Surrogate-model predictions

| formula | theory | remark | work of separation [J/m²] |
|---|---|---|---|
| HgPo(110)/Rh<sub>2</sub>S<sub>3</sub>(100) interface | surrogate r²SCAN+rVV10 | this method failed a lab check: work of separation | 1.06 |